Estimates from a network trained on simulations for known or invented materials (not calculations):

crystal  symmetry  system  method  remark  result
tetragonal CaZn4Sn3  P4/mmm  -  ML-r²SCAN  -  estimated band gap 0.00 eV
monoclinic FeW7Se15S  Cm  -  ML-r2SCAN+rVV10  -  plasma frequency 1.04 eV
tetragonal KNaMo2O6  P4/mmm  -  ML-r²SCAN  -  shear modulus 125 GPa
hexagonal AuSn (10-11)/δ-NbN (100) interface  -  -  ML-r2SCAN+rVV10  this method failed a lab check  work of separation 1.47 J/m²
hexagonal Hf4InC2S  P-6m2  (11-22) surface  ML-r²SCAN  -  surface energy 1.94 J/m2
In2Se2S  I41md  N on S's site  ML-DD-RSH-CAM  further charges may be stable  transition level above valence band (0/-1) 1.94 eV
Cs5Mo2S4I9  Immm  Se on I's site  ML-r2SCAN+rVV10 with HSE06 band edges  further charges may be stable  transition level above valence band (0/-1) 1.06 eV
orthorhombic TaOsB  Pbam  (310) surface  ML-r²SCAN  -  work function 4.72 eV
Si0.5Zn0.33Ca0.17O1.5 glass  -  -  ML-r²SCAN  a learned potential made the glass  static dielectric constant 7.9
orthorhombic Y2ZnGeO6  Pna21  native oxygen interstitial (O_i)  ML-HSE  further charges may be stable  transition level above valence band (+1/0) 0.81 eV
silicon scandium magnesium aluminum oxynitride glass (Sc/(Si+Sc+Mg+Al) = 0.13, Mg/(Si+Sc+Mg+Al) = 0.07, Al/(Si+Sc+Mg+Al) = 0.05, N/(N+O) = 0.11)  -  -  ML-HSE  a learned potential made the glass  estimated gap with tail states 4.84 eV
TaYO4 on a 4H-SiC substrate  -  -  ML-r2SCAN with hybrid band edges  a learned potential made the glass; this method failed a lab check  electron barrier 0.26 eV